| formula | functional | remark | work per unit area to separate the interface into two free surfaces [J/m²] |
|---|---|---|---|
| Li$_{2}$PdO$_{2}$ (001) grown on SrSn (111) | ML-r2SCAN+rVV10 | this method failed a lab check | 0.95 |
| P6/mmm TaB2(10-11) on P-3m1 SnS2(0001) | ML-r2SCAN+rVV10 | this method failed a lab check | 1.04 |
| HfGeO$_{4}$ (112) grown on AgAlTe$_{2}$ (110) | ML-r2SCAN+rVV10 | this method failed a lab check | 1.17 |
| Pnma Cr3C2(100) on R-3m Bi2Te3(0001) | ML-r2SCAN+rVV10 | this method failed a lab check | 1.89 |
| hexagonal Si$_{3}$N$_{4}$ (10$\bar{1}$0) grown on GdTaO$_{4}$ (010) | ML-r2SCAN+rVV10 | this method failed a lab check | 1.89 |
| MgSc$_{2}$S$_{4}$ (100) grown on Cu$_{2}$HgSiTe$_{4}$ (110) | ML-r2SCAN+rVV10 | this method failed a lab check | 0.64 |
| BaAu$_{2}$P$_{4}$ (011) grown on Pb$_{2}$OClF (010) | ML-r2SCAN+rVV10 | this method failed a lab check | 0.42 |
| ThSe (100) grown on WS$_{2}$ (0001) | ML-r2SCAN+rVV10 | this method failed a lab check | 0.78 |
| BaAgSb (0001) grown on SiC (111)B [F$\bar{4}$3m] | ML-r2SCAN+rVV10 | this method failed a lab check | 1.87 |
| CoGa$_{3}$ (001) grown on Sb$_{2}$Te$_{3}$ (0001), coincidence cell 2 | ML-r2SCAN+rVV10 | this method failed a lab check | 1.04 |
| Hf$_{2}$S (0001) grown on SrRuO$_{3}$ (010) | ML-r2SCAN+rVV10 | this method failed a lab check | 6.27 |
| Pm-3m TbZn(100) on Fd-3m La2Zr2O7(110) | ML-r2SCAN+rVV10 | this method failed a lab check | 1.25 |